# Learned estimates of DFT results for materials that may not exist (not simulated directly)

Calculations on Cr4 Mo1 Ni4 O14 Zn1 (P-1) with ML-r²SCAN+U shifted to the HSE06 gap yield a RI at 589 nm (along c) of 2.57. With ML-r2SCAN, we obtain for Co1 Ge3 (Cmce) a bulk resistivity × electron mean free path of 20.9 ×10⁻¹⁶ Ω m².